1. trigonal Ca2InSi13NiAg3 (P3m1): ML-r²SCAN plasma frequency 2.5 eV
2. trigonal CsInW2O8 (10-12) surface (P-3m1): ML-r²SCAN VBM depth below vacuum 7.5 eV
3. MgWO3F2 (P21/m): ML-r²SCAN bulk modulus B_0 88 GPa
4. orthorhombic Na2PuSn3HgF14 (Pmmm): ML-HSE06 predicted energy band gap 1.6 eV